{"compound": "amorphous 35.6Al2O3–48.5SnO2–15.9Y2O3 (mol%)", "method": "ML-r2SCAN meta-GGA", "remark": "a learned potential made the glass", "static relative permittivity": 12.9}
{"compound": "film of Cu3VS4(110) (P-43m) on RbH(100) (Fm-3m)", "method": "ML-r2SCAN+rVV10 with HSE06 band edges", "valence-band edge of Cu3VS4 above that of RbH [eV]": 0.36}
{"compound": "CdSc2O4", "space_group": "Fd-3m", "method": "ML-HSE06, on the structure from r2SCAN", "high-frequency dielectric constant (HSE06)": 3.92}
{"compound": "C35H38O5", "space_group": "P1, No. 1", "method": "ML-PBEsol+U", "total (electronic + ionic) dielectric constant": 3.79}